Compound; Space group; Method; Average interband ε₂ between 800 and 2500 nm
Ga1 Ta3; P4/mmm; ML-r²SCAN; 37
Ge6 Pt1 Sr2; P-3m1; ML-r²SCAN; 35
Al1 P1 Y1; P4/nmm; ML-r²SCAN; 10
Al1 K2 Sn1 Te4; I-42m; ML-r²SCAN+rVV10; 1
Ga1 Hf3 Sr2 Zn4; P-4m2; ML-r²SCAN; 33
BaGe2Te4; I4/m; ML-r²SCAN+rVV10; 7
Sc1 Ti1 Y1; I4mm; ML-r²SCAN; 38
Li2Y6Nb2Al6NiRh3; C2/c; ML-r²SCAN; 40
Ca24PdAu7; I-42m; ML-r²SCAN; 35
InO2; P42/mnm; ML-r²SCAN; 3
Ag1 Cu2 Pd6 Sb3; Cm; ML-r²SCAN; 38
Al2 Mg3; P4132; ML-r²SCAN; 93
As1 Se1 V1; I4/mmm; ML-r²SCAN+rVV10; 22
Nb3 Pd2; I4/mmm; ML-r²SCAN; 50
Ge1 N2 Nb4; Cmcm; ML-r²SCAN; 52
La2ZnIn; P4/mmm; ML-r²SCAN; 33
Cr2 Se5 Sn1; P21/m; ML-r²SCAN+rVV10; 7
Fe9 Ge17 La6 Ni7 Ru3; R-3m; ML-r²SCAN; 36
Hf2 Pd1 Sb1; P21/m; ML-r²SCAN; 28
LaYGaAl; F-43m; ML-r²SCAN; 28
Cr1 Pt9 Ti2; P4/mmm; ML-r²SCAN; 41
Ag1 Co1 Ga1 In1; F-43m; ML-r²SCAN; 29
Ni2 Pt1 S6; C2/m; ML-r²SCAN+rVV10; 15
Ga1 Hf6 Mo1; I4/mmm; ML-r²SCAN; 45